ZrRh2Pd2 (Cmmm), (010)-oriented surface / ML-r²SCAN / Ead of F using r²SCAN -0.03 eV
cherepanovite (RhAs), (101)-oriented surface / ML-r²SCAN / surface energy 0.92 J m-2